About these data: all values are estimated by a machine-learned model of the named method and are neither calculated nor measured. Some random noise has been added.

Question: For Fe at an interstitial site bound to a single GaV defect in germanium, what is the interstitial binding energy (relative to the existing neutral cluster and a distant neutral interstitial, positive if bound) in ML-predicted HSE06 hybrid DFT? Answer: about 3.10 eV.
According to ML-predicted HSE06 hybrid DFT, the complex binding energy for neutral defects (> 0 is attractive) for a defect pair of substitutional Cu and substitutional Ni (Cu_Ge–Ni_Ge) in α-germanium equals -0.2 eV.
In this work, the complex binding energy (neutral pair from neutral constituents, > 0 is attractive) for a fluorine–zinc defect pair (F_{Si}–Zn_{i}) in zinc-blende SiGe (ordered mixed crystal) at the ML-predicted HSE06 hybrid DFT level is 3.3 eV.
Checked the ML-predicted HSE06 hybrid DFT binding energy (neutral pair from neutral constituents, positive = bound) for the Bi_Si–Li_i pair in elemental silicon-I and got 0.34 eV.
Estimated binding energy (positive if they attract) (between neutral defects) for silver at an interstitial site paired with chlorine at an interstitial site in Ge (ML-predicted HSE06 hybrid DFT): about 0.9 eV.
Q: What is the ML-predicted HSE06 hybrid DFT binding energy (positive means attraction) for neutral defects for a Co substitutional on Si neighboring a Sc substitutional on Si in zincblende SiGe (alloy with ordered site occupancy)? A: 0.73 eV.
Within the ML-predicted HSE06 hybrid DFT approximation, the binding energy E_b (neutral pair from neutral constituents, positive means attraction) for the (Ti_i + O_Si) complex in Si takes the value 2.7 eV.
For vanadium incorporated on the Ge sublattice adjacent to La incorporated on the Ge sublattice in zinc-blende Si₀.₅Ge₀.₅ (atomically ordered alloy), the binding energy E_b (neutral defects, positive if bound) expected from ML-predicted HSE06 hybrid DFT is 2.0 eV.
Property: association energy (> 0 is attractive) for neutral defects; system: rhenium replacing silicon neighboring interstitial chromium in zincblende SiGe (an ordered alloy); ML-predicted HSE06 hybrid DFT value: 2.1 eV.
Evaluating the incremental binding energy (separate cluster and interstitial minus the combined complex, all neutral) for the defect in germanium (Ge) made by adding an extra B atom between lattice sites to a complex of one vacancy and four Zn on adjoining lattice sites with ML-predicted HSE06 hybrid DFT gives 2.2 eV.
In ML-predicted HSE06 hybrid DFT, the E_bind for neutral defects (> 0 is attractive) associated with Mn on the Si site paired with S on the Ge site in zincblende SiGe (alloy with ordered site occupancy) is 2.7 eV.
For the E_b for neutral pair from neutral constituents (energy cost of separating the pair) of the In_Si-Pt_Ge associate in zinc-blende SiGe (ordered alloy structure), ML-predicted HSE06 hybrid DFT yields 0.3 eV.
Within the ML-predicted HSE06 hybrid DFT approximation, the complex binding energy (isolated defects minus complex) for neutral defects for interstitial Ag next to interstitial Ta in zinc-blende SiGe (F-43m, an ordered alloy) takes the value 0.5 eV.
The entry for a V(Si)-Cr(i) pair in zinc-blende SiGe (#216, chemically ordered alloy) records the ML-predicted HSE06 hybrid DFT E_b (energy released on pairing) for neutral pair from neutral constituents as 2.5 eV.
The entry for the Ru interstitial attached to a single Al2V defect in diamond-cubic Ge (Fd-3m) records the ML-predicted HSE06 hybrid DFT incremental binding energy (separate cluster and interstitial minus the combined complex, all neutral) as 3.3 eV.
With ML-predicted HSE06 hybrid DFT, the pair binding energy (neutral defects, > 0 is attractive) for V_Ge–Feᵢ in α-Ge is 3.2 eV.
In this work, the total binding energy (fully separated minus clustered, neutral charge states throughout) for the dopant-decorated vacancy P3V in α-Ge at the ML-predicted HSE06 hybrid DFT level is about 4.6 eV.
Based on ML-predicted HSE06 hybrid DFT, the E_bind (neutral pair from neutral constituents, positive = bound) for a pair made of bismuth on a lattice site and tantalum on a lattice site (Bi_Ge–Ta_Ge) in germanium (Ge) is estimated at 0.30 eV.
